# Machine-learning estimates

Formula  Method  Energy per unit area to separate the interface into unrelaxed slabs [J m⁻²]
1L SnS/1T-TaSe$_2$ interface  ML-r²SCAN+rVV10  0.36
1L α-In$_2$Se$_3$ (tetrahedral In down)/Ru(0001) interface  ML-r²SCAN+rVV10  2.20
1L GaTe/NbN(100) interface  ML-r²SCAN+rVV10  0.86
monolayer PtTe2 on RhTe2  ML-r²SCAN+rVV10  0.53
monolayer Bi2Se3 on TaS2  ML-r²SCAN+rVV10  0.27
monolayer arsenene on Ru(0001)  ML-r²SCAN+rVV10  2.04
1L WSSe (S side down)/PtTe$_2$ interface  ML-r²SCAN+rVV10  0.29
monolayer ZrSe2 on ZrTe2  ML-r²SCAN+rVV10  0.25